We used a machine-learned model to estimate what the named method would give for every value below; these are not calculations or measurements. Some random noise has been added.

The ML-estimated HSE06 prediction for the association energy (energy released on pairing, with all species neutral) of Ga at a site normally held by Ti in the first coordination shell of the Sc interstitial in TiO2 (P42/mnm) is 3.9 eV.
In the ML-estimated HSE06 description of the Ta_i defect and the V_Sb defect on neighbouring sites in zinc-blende GaSb, the association energy (energy released on pairing, with all species neutral) is about 2.18 eV.
Evaluating the binding energy (separated minus paired, all defects neutral) for a pair of adjacent defects in C comprising one Hf atom in place of a host C atom and Fe at an interstitial site with ML-estimated HSE06 gives 3.1 eV.
When a single Cd atom replacing Zn immediately neighbouring O at a site normally held by Te in zinc-blende ZnTe is treated with ML-estimated HSE06, the defect binding energy (pair and separate parts all uncharged, positive means bound) is 0.41 eV.
ML-estimated HSE06 | the nearest-neighbour pair of the Cr-on-Ga substitution and Cd at a site normally held by Ga in β-Ga2O3 (remark: all defects neutral) | pair binding energy | 1.21 eV
The pair dissociation energy (energy needed to split the neutral pair into isolated neutral defects) obtained with ML-estimated HSE06 for interstitial Li and an extra Hf atom between lattice sites in adjacent positions in the wurtzite AlN lattice is 0.2 eV.
The value we adopt for the ML-estimated HSE06 neutral-state binding energy of the nearest-neighbour pair of P occupying one Ga site and La at a site normally held by Ga in zinc-blende GaAs is 0.8 eV.
The ML-estimated HSE06 number for the binding energy (drop in energy from two distant neutral defects to one neutral pair) of one F atom in an interstitial position immediately neighbouring an interstitial O atom in GaP is about 1.1 eV.
In ML-estimated HSE06, the defect binding energy (pair and separate parts all uncharged, positive means bound) associated with a single Ru interstitial trapped at the Ti monovacancy in anatase TiO2 is about 7.3 eV.
The ML-estimated HSE06 pair stabilization energy (energy saved by combining two neutral defects into a neutral complex) for the nearest-neighbour pair of the Ru interstitial and B substituting for Ce in CeO2 is 2.9 eV.
The ML-estimated HSE06 prediction for the pairing energy (isolated neutral defects minus neutral pair, positive if bound) of the 1NN complex of Cu at an interstitial site with substitutional Ca on the Ga site in GaSb (F-43m) is 1.0 eV.
What does ML-estimated HSE06 give for the binding energy of Mg substituting for Zn next to one Fe atom in an interstitial position in ZnO (remark: all defects neutral)? 0.7 eV.
ML-estimated HSE06 | the nearest-neighbour configuration of Re occupying one Si site and a single Co interstitial in 3C-SiC | neutral-pair binding energy (positive when the pair is more stable than its separate neutral parts) | 2.23 eV
For the binding energy (neutral pair relative to its separate neutral parts, positive if bound) of an added Mn atom on top of the layer trapped at a single Se vacancy in monolayer MoSe2, ML-estimated HSE06 yields 2.1 eV.
The value we adopt for the ML-estimated HSE06 pair binding energy of the nearest-neighbour pair of the Ti interstitial and substitutional La on the Ti site in rutile TiO2 (remark: all defects neutral) is about 3.5 eV.
For the neutral complex binding energy for the nearest-neighbour pair of substitutional P on the Sb site and Te substituting for Sb in zinc-blende GaSb, the ML-estimated HSE06 value is 0.5 eV.
